| Formula | Symmetry | Theory | Remark | Result |
|---|---|---|---|---|
| Nb2Pd3CuB4 | P-4m2, tetragonal | ML-r2SCAN | - | lowest plasmon excitation energy 19.7 eV |
| P41212 Ti5Si4(100) on a P41212 tellurium dioxide (100) substrate | - | ML-r2SCAN+rVV10 with HSE06 band edges | this method failed a lab check | p-type barrier height 2.48 eV |
| Er5Rh4Si10 | P4/mbm, tetragonal | ML-r2SCAN | - | formation energy with SOC -0.95 eV/atom |
| LaCoO2(O2) | P-1 | ML-r2SCAN+U | - | F_vib(1000 K) -230 meV/atom |
| Sr2ZnIn6 | P-3m1 | ML-r2SCAN | - | solar-weighted absorptance of an optically thick sample 28.6 % |
| Ti0.47La0.38Ge0.15O1.81 glass | - | ML-r2SCAN+rVV10 | a learned potential made the glass | mean cation coordination number 6.10 |
| Mg2RhSbO6 | P21/c, monoclinic | ML-r2SCAN | - | optical polarizability 13.8 Å³ per formula unit |
| La3Mn2Ga9 | Immm, orthorhombic | ML-r2SCAN | - | minimum Drude plasma frequency over polarization directions 2.01 eV |
| Sm12Cu6O25 | C2, monoclinic | ML-r2SCAN shifted to the HSE06 gap | - | Δn (long-wavelength limit) 0.88 |
| NiPdO3 | R-3, rhombohedral | ML-r2SCAN+U | - | in-plane (ab) hole effective mass 4.6 mₑ |
| BaSc4Si5O17 | P21/m, monoclinic | ML-r2SCAN0, of the electrons alone, at long wavelengths | - | Δn 0.036 |
| Mn2(TeO3)S2 | Pccn, orthorhombic | ML-r2SCAN+rVV10 shifted to the HSE06 gap | - | direct absorption onset at α = 1 μm⁻¹ 2.63 eV |